Machine-learning estimates, not calculations

With surrogate r2SCAN+rVV10, we obtain for Pt(111)/ScSe(100) a W$_{sep}$ of 3.18 J m-2. Calculations on I4/mmm BaO2(001) on Fm-3m SrS(100) with surrogate r2SCAN+rVV10 yield a W$_{sep}$ of 0.41 J m-2. With surrogate r2SCAN+rVV10, we obtain for Zr$_{2}$Ni(101)/ZnO(10$\bar{1}$0) (remark: this method failed a lab check: work of separation) a W$_{sep}$ of 2.96 J m-2. Calculations on BaHBr(001)/KBr(110) with surrogate r2SCAN+rVV10 yield a W$_{sep}$ of 0.3 J m-2. Calculations on LiGa(111)/VP(10$\bar{1}$0) with surrogate r2SCAN+rVV10 yield a W$_{sep}$ of 1.24 J m-2. Calculations on Pm-3m Pd3Sn(111) on Fm-3m TbAs(100) with surrogate r2SCAN+rVV10 yield a W$_{sep}$ of 1.77 J m-2. Calculations on In$_{2}$Ge$_{2}$O$_{7}$(110)/Si$_{2}$CN$_{4}$(100) with surrogate r2SCAN+rVV10 yield a W$_{sep}$ of 1.94 J m-2. With surrogate r2SCAN+rVV10, we obtain for P63/mmc Sr(10-11) on P63/mmc La(0001) a W$_{sep}$ of 1.13 J m-2. Calculations on Re(0001)/NbSe$_{2}$(0001) with surrogate r2SCAN+rVV10 yield a W$_{sep}$ of 1.97 J m-2. With surrogate r2SCAN+rVV10, we obtain for I41/amd Sn(100) on P-3m1 MgCl2(0001) (remark: this method failed a lab check: work of separation) a W$_{sep}$ of 0.23 J m-2. With surrogate r2SCAN+rVV10, we obtain for MoSi$_{2}$(001)/Ni$_{3}$Sn$_{4}$(100) a W$_{sep}$ of 2.87 J m-2. With surrogate r2SCAN+rVV10, we obtain for Fe(111)/SnF$_{3}$(111) (remark: this method failed a lab check: work of separation) a W$_{sep}$ of 1.19 J m-2. With surrogate r2SCAN+rVV10, we obtain for Fm-3m Al(100) on Fm-3m CdF2(111) (remark: this method failed a lab check: work of separation) a W$_{sep}$ of 0.85 J m-2. With surrogate r2SCAN+rVV10, we obtain for bcc W(111)/LaSn$_{3}$(111) a W$_{sep}$ of 2.86 J m-2. With surrogate r2SCAN+rVV10, we obtain for LaZn(111)/OsSb$_{2}$(110) (remark: this method failed a lab check: work of separation) a W$_{sep}$ of 2.49 J m-2. With surrogate r2SCAN+rVV10, we obtain for Pt$_{3}$Ge$_{2}$(100)/Ta(110) a W$_{sep}$ of 4.47 J m-2. With surrogate r2SCAN+rVV10, we obtain for Pt$_{3}$Ge$_{2}$(101)/Bi(0001) a W$_{sep}$ of 0.93 J m-2. With surrogate r2SCAN+rVV10, we obtain for TaN(10$\bar{1}$0) [P$\bar{6}$m2]/BaMg$_{2}$Sb$_{2}$(0001) (remark: this method failed a lab check: work of separation) a W$_{sep}$ of 0.79 J m-2. With surrogate r2SCAN+rVV10, we obtain for Ru(0001) on Pd2Si(10−11) (Fe2P structure) (remark: this method has passed no lab check, and failed one on pairs that react) a W$_{sep}$ of 3.61 J m-2. Calculations on the SnO(001)–Ir(001) interface with surrogate r2SCAN+rVV10 (remark: this method failed a lab check: a work of adhesion's change between two substrates) yield a W$_{sep}$ of 2.39 J m-2. With surrogate r2SCAN+rVV10, we obtain for IrGe$_{4}$(0001)/ZrRh$_{3}$(111) a W$_{sep}$ of 3.57 J m-2. Calculations on HfB$_{2}$(0001)/CoAsS(010) with surrogate r2SCAN+rVV10 (remark: this method failed a lab check: work of separation) yield a W$_{sep}$ of 3.73 J m-2. Calculations on Pm-3m YAg(110) on P63/mmc Sr(0001) with surrogate r2SCAN+rVV10 yield a W$_{sep}$ of 1.27 J m-2. With surrogate r2SCAN+rVV10, we obtain for Fm-3m PbS(111) on P4/nmm SrHBr(001) a W$_{sep}$ of 0.19 J m-2. Calculations on PdCoO$_{2}$(0001)/V$_{2}$O$_{5}$(001) with surrogate r2SCAN+rVV10 (remark: this method failed a lab check: work of separation) yield a W$_{sep}$ of 1.45 J m-2. Calculations on K(110)/Cu$_{2}$SnTe$_{3}$(010) with surrogate r2SCAN+rVV10 yield a W$_{sep}$ of 1.48 J m-2. With surrogate r2SCAN+rVV10, we obtain for TiSb$_{2}$(101)/Bi$_{2}$SiO$_{5}$(100) (remark: this method failed a lab check: work of separation) a W$_{sep}$ of 1.68 J m-2. With surrogate r2SCAN+rVV10, we obtain for ZrH$_{2}$(101)/WN(10$\bar{1}$0) a W$_{sep}$ of 2.6 J m-2. Calculations on I4/mcm TiSb2(110) on P4/nmm LaCuOSe(101) with surrogate r2SCAN+rVV10 (remark: this method failed a lab check: work of separation) yield a W$_{sep}$ of 1.41 J m-2. Calculations on Os(0001)/Tm(0001) with surrogate r2SCAN+rVV10 yield a W$_{sep}$ of 4.39 J m-2. Calculations on I4/m Nb21S8(100) on Pm-3m CuAu3(110) with surrogate r2SCAN+rVV10 yield a W$_{sep}$ of 2.88 J m-2. Calculations on MnPd(101)/MoO$_{3}$(100) with surrogate r2SCAN+rVV10 (remark: this method failed a lab check: work of separation) yield a W$_{sep}$ of 1.82 J m-2.